A fitted model's guesses for materials that may not exist:

With ML-r2SCAN+rVV10, we obtain for amorphous Zn0.37In0.26W0.24Sn0.13Ox (remark: a learned potential made the glass) an elastic modulus (E) of 83 GPa.
With ML-r2SCAN+rVV10, we obtain for amorphous Pb0.66B0.34Ox (remark: a learned potential made the glass) an elastic modulus (E) of 33.5 GPa.